Machine-learning estimates, not calculations

estimated r²SCAN+rVV10 predicts that P63/mmc Zr(10-10) on Fm-3m Rb2SnCl6(100) (remark: this method failed a lab check: work of separation) has a work of separation per unit area of 0.63 J/m^2.
estimated r²SCAN+rVV10 predicts that a film of Fm-3m aluminum (100) on I41/amd Zr9S2 (001) has a work of separation per unit area of 3.56 J/m^2.
estimated r²SCAN+rVV10 predicts that a film of P-6m2 molybdenum monocarbide (11-20) on P63/mmc manganese telluride (10-12) (remark: this method failed a lab check: work of separation) has a work of separation per unit area of 1.89 J/m^2.
estimated r²SCAN+rVV10 predicts that Pm-3m AuZn(100) on I4/mcm Cr5B3(112) has a work of separation per unit area of 3.64 J/m^2.
estimated r²SCAN+rVV10 gives a film of I4/m Zr5Te4 (100) on Pnma lanthanum gallate (001) (remark: this method failed a lab check: work of separation) a work of separation per unit area of 1.08 J/m^2.
estimated r²SCAN+rVV10 gives a film of P6/mmm ThNi2 (0001) on Fm-3m aluminum (100) a work of separation per unit area of 4.28 J/m^2.
estimated r²SCAN+rVV10 gives Fm-3m CaO(100) on I4/mmm OsAl2(001) a work of separation per unit area of 0.97 J/m^2.
estimated r²SCAN+rVV10 gives a film of P63/mmc trititanium aluminide (0001) on P63/mmc strontium (0001) a work of separation per unit area of 1.94 J/m^2.
estimated r²SCAN+rVV10 gives P4/mbm Nb3B2(100) on R-3m LaCuO2(01-12) (remark: this method failed a lab check: work of separation) a work of separation per unit area of 2.29 J/m^2.
estimated r²SCAN+rVV10 gives a film of P63/mmc cobalt (0001) on Pnma molybdenum digermanide (001) a work of separation per unit area of 3.49 J/m^2.
estimated r²SCAN+rVV10 gives a film of Pnma Pd3B (001) on Fm-3m platinum (111) a work of separation per unit area of 3.6 J/m^2.
estimated r²SCAN+rVV10 gives a film of Pm-3m VTc (110) on R-3m B13C2 (01-12) a work of separation per unit area of 4.58 J/m^2.
estimated r²SCAN+rVV10 predicts that a film of R-3m RbHoS2 (0001) on I222 Ag2BaSnS4 (100) has a work of separation per unit area of 0.26 J/m^2.
estimated r²SCAN+rVV10 gives Pnma SrNbO3(010) on Pnnm OsP2(101) (remark: this method failed a lab check: work of separation) a work of separation per unit area of 2.23 J/m^2.
estimated r²SCAN+rVV10 predicts that a film of P-3m1 zirconium disulfide (0001) on F-43m zinc telluride (110) has a work of separation per unit area of 0.19 J/m^2.
estimated r²SCAN+rVV10 gives P63/mmc CrSb(10-10) on P63/mmc Cr2AlC(10-10) a work of separation per unit area of 1.32 J/m^2.
estimated r²SCAN+rVV10 predicts that a film of Fm-3m niobium carbide (100) on P4/mcc niobium tetratelluride (111) has a work of separation per unit area of 0.67 J/m^2.
estimated r²SCAN+rVV10 gives lithium chloride (110) with a palladium (001) overlayer (remark: this method failed a lab check: a work of adhesion's change between two substrates) an interface separation energy of 0.76 J/m^2.
estimated r²SCAN+rVV10 predicts that Pm-3m ErMg(110) on P-43m Cu3VSe4(110) (remark: this method failed a lab check: work of separation) has a work of separation per unit area of 2.15 J/m^2.
estimated r²SCAN+rVV10 predicts that P63/mmc Re(0001) on F-43m GaAs(110) (remark: this method failed a lab check: work of separation) has a work of separation per unit area of 2.61 J/m^2.
estimated r²SCAN+rVV10 predicts that a film of P6222 niobium disilicide (10-11) on C2/m Ta2Te3 (20-1) has a work of separation per unit area of 0.82 J/m^2.
estimated r²SCAN+rVV10 predicts that barium sulfate (100) with a platinum (001) overlayer (remark: this method failed a lab check: a work of adhesion's change between two substrates) has an interface separation energy of 0.53 J/m^2.
estimated r²SCAN+rVV10 gives a film of P6222 niobium disilicide (10-11) on Immm Rb2PtS2 (011) (remark: this method failed a lab check: work of separation) a work of separation per unit area of 0.6 J/m^2.
estimated r²SCAN+rVV10 predicts that a film of Pm-3m SmRh (100) on I4/mmm Gd2BiO2 (101) has a work of separation per unit area of 2.11 J/m^2.
estimated r²SCAN+rVV10 predicts that F-43m CdTe(110) on R-3m Ba3V2O8(01-12) has a work of separation per unit area of 0.39 J/m^2.
estimated r²SCAN+rVV10 predicts that Fm-3m LaSe(100) on Fm-3m TaC(100) has a work of separation per unit area of 1.39 J/m^2.
estimated r²SCAN+rVV10 gives a film of P63/mmc zinc (0001) on Pm-3m AuZn (111) a work of separation per unit area of 1.86 J/m^2.
estimated r²SCAN+rVV10 gives a film of Fd-3m LaMg2 (111) on Fm-3m tantalum nitride (100) a work of separation per unit area of 2.09 J/m^2.
estimated r²SCAN+rVV10 gives B-ended magnesium diboride (10−14) with a hafnium (0001) overlayer (remark: this method has passed no lab check, and failed one on pairs that react) an interface separation energy of 3.52 J/m^2.
estimated r²SCAN+rVV10 predicts that Fm-3m CdO(100) on Pnma Sr3SiO(010) has a work of separation per unit area of 1.32 J/m^2.
estimated r²SCAN+rVV10 gives Sc-ended scandium diboride (11−21) with a lanthanum (111) overlayer (remark: this method has passed no lab check, and failed one on pairs that react) an interface separation energy of 2.02 J/m^2.
estimated r²SCAN+rVV10 predicts that Ibam V6Si5(110) on F-43m BAs(110) (remark: this method failed a lab check: work of separation) has a work of separation per unit area of 2.25 J/m^2.